Machine-learning estimates (not first-principles results)

We ran ML-r²SCAN on CSb2ScY3 (Immm, No. 71) and found that its dip reflectivity R_dip is 28.2 %.